Estimated by a model fitted to DFT

formula	functional	ideal work of separation [J m-2]
rhombohedral BiAlO<sub>3</sub> (11-20)/trigonal Ge<sub>2</sub>As<sub>2</sub>Te<sub>5</sub> (0001) interface	ML-estimated r2SCAN+rVV10	0.33